Machine-learning estimates, not calculations

With surrogate HSE06, we obtain for one S atom in place of a host C atom and a single Ni interstitial on neighbouring sites in cubic diamond (C) (remark: shallow levels aren't counted) a E_C − ε(-1/-2) of 0.11 eV.